Machine-learning estimates, not calculations

When Ta substituting for Hf in the first coordination shell of a single Fe atom replacing Hf in monoclinic HfO2 (P21/c) is calculated with ML-predicted HSE06, the binding energy with pair and constituents neutral is 3.74 eV.